Formula	Space group	System	Method	Result
YPd6TlS8(211) slab	Pm-3	-	ML-RPBE	ΔE_OH* (RPBE) -0.10 eV
Zn3CrS6(10-14) slab	R-3	-	an ML model of the study of adsorption in HSE06+D4 (starting from r²SCAN's structures)	adsorption energy ΔE_H calculated with HSE06+D4 -0.60 eV
ZrTi2Sb(112) slab	Pmc2_1	-	an ML model of the study of adsorption in HSE06+D4 (starting from r²SCAN's structures)	adsorption energy E_ads of COOH calculated using HSE06 with the D4 dispersion correction -3.34 eV
SrPtSb(100) slab	I4_1md	-	ML-RPBE	RPBE-calculated hydrogen adsorption energy ΔE_H* -0.18 eV
SrMgFeInSn(112) slab	P4/nmm	-	ML-RPBE	ΔE_CO* (RPBE) -1.39 eV
MgFe2C2(100) slab	Pnnm	-	ML-r2SCAN	Ead of N using r²SCAN -0.49 eV
LuNiAl2(021) slab	Cmcm	-	ML-RPBE	ΔE_CO* (RPBE) -1.64 eV
Pb2Y7Bi6CdTe24(0001) slab	R3m	-	ML-BEEF-vdW, on RPBE's structures	BEEF-vdW-computed energy of adsorption for OH 0.71 eV
CeIr3S4	Pm-3n	(211) surface	ML-RPBE	ΔE_CO* (RPBE) -1.73 eV
Ta2TiN3(110) slab	I4/mmm	-	an ML model of the study of adsorption in HSE06+D4 (starting from r²SCAN's structures)	adsorption energy ΔE_Cl calculated with HSE06+D4 -2.24 eV
Tb4MgS2(130) slab	Cmcm	-	an ML model of the study of adsorption in HSE06 (starting from r²SCAN's structures)	CO adsorption energy (HSE06) -2.65 eV
Rh2ZnIn(001) slab	P4/mmm	-	an ML model of the study of adsorption in HSE06+D4 (starting from r²SCAN+rVV10's structures)	adsorption energy E_ads of CO calculated using HSE06 with the D4 dispersion correction -2.27 eV
ErIrSn(20-21) slab	P-62m	-	ML-RPBE	RPBE-calculated nitrogen adsorption energy ΔE_N* -0.24 eV
Nb2CuSn2(001) slab	C2/m	-	an ML model of the study of adsorption in HSE06 (starting from r²SCAN's structures)	oxygen adsorption energy calculated with the HSE06 hybrid functional 0.16 eV
La3NiPt	C2/m	(10-1) surface	ML-RPBE	RPBE-calculated oxygen adsorption energy ΔE_O* -2.77 eV
Co2AlO2(014) slab	Pmmm	-	an ML model of the study of adsorption in HSE06 (starting from r²SCAN+rVV10's structures)	oxygen adsorption energy calculated with the HSE06 hybrid functional 0.01 eV